Rough figures, taken from calculations and perturbed at random

Q: What does approximate hybrid DFT (HSE06) give for the C–C complex (CO–CO) in ferroelectric orthorhombic HfO2 (remark: a level of C_O–C_O may be missing)?
A: The acceptor level (0/−) above E_v is 3.85 eV.

Task: estimate the approximate hybrid DFT (HSE06) result for Ge on Al's site next to Li on Al's site in wurtzite AlN in P63mc (remark: at or just beyond a band edge in HSE06).
Answer: transition level (−/3−) above E_v 5.9 eV

Task: estimate the approximate hybrid DFT (HSE06) result for the F–Cl complex (FO–ClO) in α-Al2O3 in #167.
Answer: transition level (0/2−) above E_v 7.44 eV